Estimates from a network trained on simulations for possibly hypothetical materials (not calculations):

1. orthorhombic YGeBO5 in Pmc21: ML-r2SCAN (remark: without LO-TO splitting) highest optical phonon frequency at Γ 1113 1/cm
2. IrPTe in P213, (100) surface: ML-r2SCAN ionization potential 5.1 eV
3. amorphous 32.5B2O3-41.1SiO2-26.5CaO (mol%): ML-r2SCAN with HSE06's shift (remark: a learned potential made the glass; this method failed a lab check) estimated Tauc gap 7.1 eV
4. LiCl (100) [Fm-3m]/HfO2 (100) [P42/nmc]: ML-r2SCAN+rVV10 with HSE06 band edges VBO (LiCl − HfO2) -0.2 eV
5. amorphous SiO2/HfO2 gate stack with 75% Dy–25% Te oxide dipole layer: ML-r2SCAN (remark: a learned potential made the glass; this method failed a lab check; the HfO2 is largely crystalline) Vth change -0.42 V
6. monoclinic Ca2SnO2S2 in C2/m: ML-r2SCAN (remark: without LO-TO splitting) highest optical phonon frequency at Γ 615 1/cm
7. RbCaF3 (110) [Pm-3m]/InP (100) [F-43m]: ML-r2SCAN+rVV10 with HSE06 band edges VBO (RbCaF3 − InP) -5.2 eV
8. orthorhombic Ba2In2O5 in Pbam: ML-r2SCAN+U hole mass 1.1 m₀